Estimates, from a fitted model

Each compound, then its ML-estimated Poisson's ratio
Tm4ScBiO9 = 0.29
Al0.72Ni0.08Co6.32W0.88 = 0.29
Cs3Te4Re2Cl27 = 0.27
Co7C3 = 0.33
Sb4HCN4 = 0.29
Hf2AlC0.65N0.35 (space group P63/mmc) = 0.20
Ti2SO = 0.27
Ba0.92Ni4Sb10Sn2 (space group #204) = 0.26